Output of a DFT surrogate for real and hypothetical materials (not first-principles results)

crystal  symmetry  method  largest phonon DOS gap [cm^-1]
YSc(InO$_3$)$_2$  R-3, No. 148  ML-r2SCAN  14
BaDy$_2$PtO$_5$  P4/mbm, No. 127  ML-r2SCAN  141
Mg$_2$SnGeAs$_4$  I-4, No. 82  ML-r2SCAN+rVV10  24
TaCrSi  Pnma, No. 62  ML-r2SCAN  69
SeCu$_3$S$_4$  I-42m, No. 121  ML-r2SCAN  43
ZnGeSbP  I2$_1$2$_1$2$_1$, No. 24  ML-r2SCAN  43
Se$_2$H$_2$O$_4$Sr  Cc, No. 9  ML-r2SCAN+rVV10  1684
Pt$_2$H$_2$O$_4$Ba  P2$_1$2$_1$2$_1$, No. 19  ML-r2SCAN+rVV10  1722
Sn$_3$GeMo$_4$O$_{16}$  Pm, No. 6  ML-r2SCAN  114
BaAl$_2$S$_2$Se$_2$  Cccm, No. 66  ML-r2SCAN+rVV10  53
CsLi$_2$GaS$_3$  Pnma, No. 62  ML-r2SCAN  21
KNaTi$_2$O$_5$  Cmcm, No. 63  ML-r2SCAN  33
LiSr$_3$NbO$_6$  R-3c, No. 167  ML-r2SCAN  76
Be$_2$TePo  I-42d, No. 122  ML-r2SCAN  240
CrTe$_2$MoN$_8$  I-4, No. 82  ML-r2SCAN+rVV10  591
Sc3Fe2Si3  Cmcm  ML-r2SCAN  12
K2SiSe3  P-1  ML-r2SCAN+rVV10  112
monoclinic Cs2Cu2USe4  C2/m  ML-r2SCAN  11
AgHg$_2$AlS$_4$  I-42m, No. 121  ML-r2SCAN+rVV10  79
PuO(PO4)  I-4  ML-r2SCAN  248
NaVInS$_2$Cl$_3$  P-1, No. 2  ML-r2SCAN  17
CaZnGe$_2$O$_6$  P2$_1$/c, No. 14  ML-r2SCAN  99
YSc(NdO$_3$)$_2$  R-3, No. 148  ML-r2SCAN  31
MgAlF6  P-4  ML-r2SCAN  39
Ca7SnNb16O32  Cm  ML-r2SCAN  7
TiAs$_3$O$_9$  Cc, No. 9  ML-r2SCAN+U  154
ZrCu2Sn2  C2/m  ML-r2SCAN  4
Ir4Si3  Pnma  ML-r2SCAN  52
KHoP4O12  C2/c  ML-r2SCAN  96
La$_2$S$_3$ (lanthanum sulfide)  P-42$_1$c, No. 114  ML-r2SCAN  7
LaAgW$_2$O$_8$ (silver lanthanum tungstate)  C2/m, No. 12  ML-r2SCAN  63
SrAl$_2$Te$_2$Se$_2$  Cccm, No. 66  ML-r2SCAN+rVV10  80